# Properties predicted by machine learning for materials that may not exist

When Mo/CdSe(10-10) is calculated with ML-DFT-r2SCAN, the interfacial energy σ is 1.28 J/m².

When Li10Ca2Mn3Ga5 (P-6m2, #187) is calculated with ML-DFT-r2SCAN, the formation energy is -0.20 eV atom⁻¹.

We ran ML-r2SCAN+rVV10 on the Ta(110)–Bi2Te3 monolayer interface and found that its work of separation without relaxation is 3.82 J/m².

We ran ML-RPBE on the NdVFe2Te7 (0 1 0) surface (C2/m, #12) and found that its DFT-RPBE adsorption energy E_ads of N is 1.15 eV.